Approximate values from a learned model for real and hypothetical materials (not calculations).

the (01$\bar{1}$1) B$_3$AsSe$_2$ surface (P3m1, #156) was studied in ML-r2SCAN, where its ionization potential equals 5.30 eV.

Within ML-r²SCAN with HSE06 band edges, PdCoO2 on Si(001) (remark: this method failed a lab check) is found to have an electron barrier of 0.34 eV.

Within ML-r²SCAN with HSE06 band edges, Pt$_2$Si deposited on 3C-SiC(001) (remark: this method failed a lab check) is found to have an electron barrier of 0.56 eV.

Within an ML model of an optimally tuned hybrid with spin-orbit coupling, CsNaHfS3 (P21/m) is found to have a predicted band gap of 3.49 eV.

Ra$_7$Yb$_2$Bi$_2$Ru$_3$O$_{21}$ (P$\bar{1}$, #2) was studied in ML-HSE06, where its predicted band gap equals 1.84 eV.

amorphous Si42Cr31Ti27 oxide was studied in ML-r2SCAN (remark: a learned potential made the glass), where its static dielectric constant equals 9.1.

Within ML-HSEsol, InGa$_2$N$_3$ (Cmc2$_1$, #36) is found to have a static dielectric constant of 10.6.

Within ML-r2SCAN, a dilute Au solute in Pt (Fm$\bar{3}$m, #225) is found to have a heat of solution from its element of 0.22 eV.

A neutral O vacancy (VO) in Sc$_2$WO$_6$ (P4$_2$/mnm, #136) (oxygen chemical potential at its upper limit) was studied in ML-r2SCAN, where its formation energy equals 6.05 eV.

a-Ga$_{0.07}$Si$_{0.15}$Te$_{0.41}$S$_{0.37}$ was studied in ML-r²SCAN+D3 (remark: a learned potential made the glass), where its formation energy equals -0.29 eV/atom.

Within ML-r2SCAN, Y$_3$Ge$_5$ deposited on CdSe(0001) is found to have an interface energy of -1.19 J/m².

the (0 0 1) ordered Hf$_{1.5}$Ti$_{0.5}$S surface (P4mm, #99) was studied in ML-optB86b-vdW, where its surface energy equals 0.60 J/m2.

Fe$_3$Si$_2$Te (P4/mmm, #123) was studied in ML-r2SCAN, where its formation energy equals 0.00 eV/atom.

Within ML-r²SCAN+rVV10, NaSn$_2$Se$_3$ (Immm, #71) is found to have a shear modulus of 23.9 GPa.

Sc$_3$In$_4$Ge (I4/mcm, #140) was studied in ML-r2SCAN, where its resistivity at 300 K equals 75 μΩ cm.

Within ML-HSE06, Ca on Y's site in BaYAgTe3 (Cmcm) (remark: further charges may be stable) is found to have a transition level above valence band (0/-1) of 0.00 eV.